Approximate values from a learned model for known or invented materials (not calculations)

ML-r²SCAN+rVV10 run on MgCdTeS(11-20) surface [#160] finished: γ_surf = 0.45 J/m^2
ML-DFT-r2SCAN run on BaFeOGe2 [I-4m2], (001) surface finished: γ_surf = 0.75 J/m^2
ML-DFT-r2SCAN run on WFe₂(21-30) surface [#194] finished: γ_surf = 3.02 J/m^2
ML-r²SCAN+rVV10 run on BeGeAs₂(1 1 0) surface [#29] finished: γ_surf = 1.00 J/m^2
ML-DFT-r2SCAN run on Dy₂Cu₂In(1 1 5) surface [#123] finished: γ_surf = 1.23 J/m^2
ML-r²SCAN+rVV10 run on CsCdSb₂(1 0 3) surface [#59] finished: γ_surf = 0.34 J/m^2
ML-DFT-r2SCAN run on FrRaSiPN₄(1 0 0) surface [#36] finished: γ_surf = 0.38 J/m^2
ML-DFT-r2SCAN run on Y7MoSi8O28 [P1], (001) surface finished: γ_surf = 1.23 J/m^2